Estimates for ideal, clean interfaces

Q: What does estimated r2SCAN+rVV10 give for R3̄m B₁₃C₂(011̄2) grown on Pnma LaCrO₃(100) (remark: this method failed a lab check: work of separation)?
A: The interface separation energy is 3.25 J/m².

Q: What does estimated r2SCAN+rVV10 give for I4/mcm W₂B(001) grown on Fm3̄m Yb(100)?
A: The interface separation energy is 2.94 J/m².

Q: What does estimated r2SCAN+rVV10 give for P4̄m2 InGaP₂(100) [zincblende (110)] grown on Pnma CaSnO₃(001)?
A: The interface separation energy is 1.35 J/m².

Task: estimate the estimated r2SCAN+rVV10 result for Pmmn Cu₃Ge(001) grown on R3̄m TlBiS₂(0001) (remark: this method failed a lab check: work of separation).
Answer: interface separation energy 0.56 J/m²

Q: What does estimated r2SCAN+rVV10 give for P213 FeSi(110) on I4/mmm Ba2PbO4(001)?
A: The interface separation energy is 2.01 J/m².

Task: estimate the estimated r2SCAN+rVV10 result for Pa3̄ CuS₂(100) grown on I4/mmm Y₂BiO₂(001).
Answer: interface separation energy 2.99 J/m²

Task: estimate the estimated r2SCAN+rVV10 result for Pm-3m HoMg(100) on Pmc21 AlGaN2(110) [wurtzite (10-10)] (remark: this method failed a lab check: work of separation).
Answer: interface separation energy 2.9 J/m²

Q: What does estimated r2SCAN+rVV10 give for the interface between Li(110) and BaSO₄(100) (remark: this method failed a lab check: a work of adhesion's change between two substrates)?
A: The work of interfacial separation per unit area is 0.96 J/m².

Task: estimate the estimated r2SCAN+rVV10 result for Im3̄m Na(100) grown on Pnma Pt₂Ge₃(100).
Answer: interface separation energy 1.4 J/m²

Task: estimate the estimated r2SCAN+rVV10 result for Pm3̄m HoTl(100) grown on Pm3̄m TiRe(111).
Answer: interface separation energy 3.89 J/m²

Task: estimate the estimated r2SCAN+rVV10 result for Cmcm HfGe₂(021) grown on I4₁/amd TiO₂(101) (remark: this method failed a lab check: work of separation).
Answer: interface separation energy 0.58 J/m²

Q: What does estimated r2SCAN+rVV10 give for P2₁3 RhSi(100) grown on P2/c ZnWO₄(010) (remark: this method failed a lab check: work of separation)?
A: The interface separation energy is 0.99 J/m².

Q: What does estimated r2SCAN+rVV10 give for Ba(110) on TiB(101) (FeB structure) (remark: this method has passed no lab check, and failed one on pairs that react)?
A: The work of interfacial separation per unit area is 2 J/m².

Task: estimate the estimated r2SCAN+rVV10 result for Pm3̄m LuMg(100) grown on Pm3̄m ZrRu(100).
Answer: interface separation energy 4.59 J/m²

Q: What does estimated r2SCAN+rVV10 give for R3̄m Bi(011̄5) grown on P6/mmm CoSn(0001)?
A: The interface separation energy is 2 J/m².

Q: What does estimated r2SCAN+rVV10 give for Fm3̄m ScSb(100) grown on Fm3̄m PbSe(110) (remark: this method failed a lab check: work of separation)?
A: The interface separation energy is 0.86 J/m².

Task: estimate the estimated r2SCAN+rVV10 result for Pnma NiGe(011) grown on Pm3̄m NiAl(111).
Answer: interface separation energy 2.87 J/m²

Q: What does estimated r2SCAN+rVV10 give for Cmcm HfSi₂(010) grown on Fm3̄m NaBr(100) (remark: this method failed a lab check: work of separation)?
A: The interface separation energy is 0.46 J/m².

Q: What does estimated r2SCAN+rVV10 give for Pm-3m ZrRh3(111) on Pm-3m LaSn3(100)?
A: The interface separation energy is 3.3 J/m².

Q: What does estimated r2SCAN+rVV10 give for the interface between Hf(0001) and YSi(111) (remark: this method has passed no lab check, and failed one on pairs that react)?
A: The work of interfacial separation per unit area is 2.76 J/m².

Q: What does estimated r2SCAN+rVV10 give for P6/mmm CoSn(0001) grown on P4₂/mnm IrO₂(100)?
A: The interface separation energy is 3.18 J/m².

Task: estimate the estimated r2SCAN+rVV10 result for the interface between Ce(001) and LiYF₄(101) (remark: this method failed a lab check: a work of adhesion's change between two substrates).
Answer: work of interfacial separation per unit area 0.85 J/m²

Q: What does estimated r2SCAN+rVV10 give for P4̄m2 Si₃Ge(110) [diamond structure (100)] grown on P4/nmm Bi₂OS₂(001)?
A: The interface separation energy is 1.21 J/m².

Task: estimate the estimated r2SCAN+rVV10 result for P6/mmm LaCu₂(101̄1) grown on P6₃mc CdBr₂(0001) [4H polytype] (remark: this method failed a lab check: work of separation).
Answer: interface separation energy 0.5 J/m²

Q: What does estimated r2SCAN+rVV10 give for P3̄1c Ti₃O(0001) grown on Fm3̄m Yb(100)?
A: The interface separation energy is 2.36 J/m².

Q: What does estimated r2SCAN+rVV10 give for the interface between Ba(110) and YOF(0001) (remark: this method failed a lab check: a work of adhesion's change between two substrates)?
A: The work of interfacial separation per unit area is 0.53 J/m².

Q: What does estimated r2SCAN+rVV10 give for P2₁3 RhSi(110) grown on Fm3̄m RbF(100) (remark: this method failed a lab check: work of separation)?
A: The interface separation energy is 0.54 J/m².

Task: estimate the estimated r2SCAN+rVV10 result for Fm3̄m LaSe(100) grown on P6₂22 NbGe₂(0001).
Answer: interface separation energy 1.97 J/m²

Q: What does estimated r2SCAN+rVV10 give for I4/mmm Pt₂Si(100) grown on Pm3̄m RuAl(110)?
A: The interface separation energy is 3.64 J/m².

Q: What does estimated r2SCAN+rVV10 give for P4̄m2 CdZnTe₂(001) [zincblende (100)] grown on Fm3̄m CaS(100)?
A: The interface separation energy is 0.47 J/m².

Task: estimate the estimated r2SCAN+rVV10 result for Cmcm HfSi₂(010) grown on Fm3̄m LaN(100) (remark: this method failed a lab check: work of separation).
Answer: interface separation energy 3.65 J/m²

Task: estimate the estimated r2SCAN+rVV10 result for Fm3̄m ThN(111) grown on P6₃mc AlN(0001)B (remark: this method failed a lab check: work of separation).
Answer: interface separation energy 3.18 J/m²